Machine-learning estimates for materials that may not exist (not calculations).

Crystal  Space group  Case  Functional  Remark  Result
rhombohedral ScNbCr$_{2}$O$_{6}$  No. 146  -  ML-r2SCAN+U  -  effective mass of electrons 4.9 m₀
titanium(10$\bar{1}$0) contact on cadmium tin arsenide (110)  -  -  ML-r2SCAN+rVV10 with HSE06 band edges  this method failed a lab check  barrier height Φ$_{Bn}$ -0.31 eV
(100)-oriented cubic Os$_{3}$Al$_{2}$Sb$_{5}$ surface  No. 217  -  ML-RPBE  -  DFT-RPBE adsorption energy E$_{ads}$ of H -0.45 eV
glassy Si$_{0.41}$Ta$_{0.31}$Mg$_{0.28}$O$_{1.36}$N$_{0.34}$  -  -  an ML model of a learned potential  -  mass density ρ$_{m}$ 4.65 g/cm3
amorphous Sb21As15Se64  -  -  ML-r2SCAN  a learned potential made the glass  total dielectric constant (electronic + ionic) 19.0
monoclinic La$_{3}$TaN$_{4}$  No. 12  -  ML-r2SCAN, quasi-harmonic to first order  -  mean linear thermal expansion coefficient at 300 K from r2SCAN 8.9 ×10⁻⁶ K⁻¹
glassy Al$_{2}$O$_{3}$–Ta$_{2}$O$_{5}$–TiO$_{2}$ (38.4 mol% Al$_{2}$O$_{3}$, 21.6 mol% Ta$_{2}$O$_{5}$, 40 mol% TiO$_{2}$)  -  -  ML-r2SCAN  a learned potential made the glass  total dielectric constant (electronic + ionic) 15.0
a-SiO$_{2}$/(Yb,Ho)O$_{x}$/a-HfO$_{2}$ (Yb:Ho = 75:25 in the interlayer)  -  -  ML-r2SCAN  a learned potential made the glass; this method failed a lab check; the HfO2 is largely crystalline  Vth change -0.289 V
CsLi3Br4  I-42m  -  ML-r2SCAN+rVV10  -  effective mass of electrons 0.39 m₀
niobium(110) contact on KDyS$_{2}$(10$\bar{1}$4)  -  -  ML-r2SCAN+rVV10 with HSE06 band edges  this method failed a lab check; 4f levels left out  barrier height Φ$_{Bn}$ 0.38 eV
glassy As$_{4}$Sb$_{3}$Te$_{52}$S$_{41}$ (at.%)  -  -  ML-r2SCAN+rVV10  a learned potential made the glass  formation energy E$_{f}$ 0.11 eV per atom
orthorhombic YVZn$_{3}$  No. 63  -  ML-r2SCAN  -  bare plasma frequency ω$_{pl}$ 2.53 eV
Y3Au3Sb4  I-43d  Y vacancy  ML-r2SCAN with HSE06 band edges  further charges may be stable  charge-state transition level (0/−) referenced to the VBM 0.11 eV
tetragonal Mg$_{7}$SnMo$_{16}$O$_{32}$  No. 121  -  ML-HSE06  -  predicted E$_{g}$ 2.16 eV
rhombohedral Ti$_{7}$GeV$_{16}$O$_{56}$  No. 148  -  ML-HSE06  -  ε$_{inf}$ 4.35
amorphous alumina with a Cr$_{3}$Rh overlayer  -  -  ML-r2SCAN  a learned potential made the glass  work of separation with slabs frozen at the interface geometry 2.14 J m⁻²